Machine-learning estimates, not calculations

At the estimated HSE06 level, a complex of S on the C sublattice and the Sn_C substitutional defect at nearest-neighbour separation in 4H-SiC in P63mc shows a binding energy of the pair in charge state +1 of -0.03 eV.
According to surrogate HSE06, the nearest-neighbour configuration of a single Cd atom replacing Hf and Be substituting for Hf in monoclinic HfO2 in P21/c has a binding energy (positive if they attract) (Be_Hf(0) + Cd_Hf(0) → Be_Hf–Cd_Hf(0)) of 1.45 eV.
According to ML-HSE06, the B_Al-Sb_Al pair in α-Al2O3 in R-3c has a Fermi-level-dependent binding energy at the valence band's top of -0.46 eV.
According to ML-HSE06, the Cr_i-H_i pair in diamond cubic Si has a binding energy at E_F = mid-gap of 1.16 eV.
At the ML-predicted HSE06 level, Mo occupying one Zr site immediately neighbouring Li substituting for Zr in monoclinic ZrO2 shows a binding energy associated with Li_Zr(-3) + Mo_Zr(-1) → Li_Zr–Mo_Zr(-4) of -0.43 eV.
At the estimated HSE06 level, the nearest-neighbour pair of one Al atom in place of a host Si atom and the Y_Si substitutional defect in alpha-quartz SiO2 in P3221 shows an energy released by the reaction Al_Si(0) + Y_Si(+1) → Al_Si–Y_Si(+1) of 1.38 eV.
According to ML-predicted HSE06, interstitial H next to the Be interstitial in β-Ga2O3 has a binding energy of the complex formed via Be_i(+2) + H_i(+1) → Be_i–H_i(+3) of -0.6 eV.
According to ML-predicted HSE06, W in place of one Ga atom next to a Be interstitial in hexagonal GaN has a binding energy (positive if they attract) (W_Ga(0) + Be_i(+2) → W_Ga–Be_i(+2)) of 0.55 eV.
According to ML-predicted HSE06, Be on the Hf site paired with Ga on the Hf site in Hf0.5Zr0.5O2 in hafnia's polar orthorhombic form, with Hf and Zr in alternate (001) planes has a fixed-charge binding energy for Be_Hf(-2) + Ga_Hf(-3) → Be_Hf–Ga_Hf(-5) of -0.22 eV.
According to surrogate HSE06, a single Fe atom replacing B with one Se atom in place of a host N atom as its nearest neighbour in h-BN in P63/mmc has a binding energy with pair and constituents neutral of 3.72 eV.